crystal	symmetry	case	functional	remark	result
YSc3Rh4Te4	P-43m	-	ML-r2SCAN+rVV10	without LO-TO splitting	highest Γ-point phonon frequency 242 cm-1
KZrSb	P4/nmm, tetragonal	-	ML-r2SCAN	-	G-modulus 12.8 GPa
MgNiAg	Cmcm, orthorhombic	-	ML-r2SCAN, quasi-harmonic to first order	-	average linear CTE at room temperature (r2SCAN) 17.3 ×10⁻⁶ K⁻¹
Cu2MnTi3S8	R-3m, rhombohedral	(10-11) facet	ML-r2SCAN	-	E_vac − E_F 4.66 eV
amorphous B64Si36 oxynitride with 58% N	-	-	ML-r2SCAN+rVV10	a learned potential made the glass	formation energy E_f -1.61 eV/atom
YAl2	Cmmm, orthorhombic	-	ML-HSE06	-	predicted VBM–CBM gap 0.00 eV
CdZn3Se4	P-43m	Er on Cd's site	ML-r2SCAN with HSE06 band edges	further charges may be stable; 4f levels left out	E(1+/0) - E_VBM 2.10 eV
amorphous La37Bi35Ti20Ni8 oxide	-	-	ML-r2SCAN with HSE06's shift	a learned potential made the glass; this method failed a lab check	predicted Tauc gap 3.56 eV
KSrZrF7	P3, trigonal	-	ML-r2SCAN	-	average electron effective mass 22.4 m₀
junction between Sr0.5Ca0.5HfO3 and CaHf0.25Ti0.75O3, pseudomorphic on SrTiO3(001)	-	-	an ML model of a dielectric-dependent hybrid with spin–orbit coupling	this method failed a lab check	conduction band step from the first layer to the second layer -2.10 eV
amorphous SiO2-Nb2O5-ZrO2 (molar ratio 73.1:14.3:12.6)	-	-	ML-r2SCAN+rVV10	a learned potential made the glass	density (d) 3.01 g/cm3
amorphous SiO2-Al2O3-MgO (molar ratio 69.1:21.2:9.7)	-	-	ML-r2SCAN	a learned potential made the glass	energy of formation -2.97 eV/atom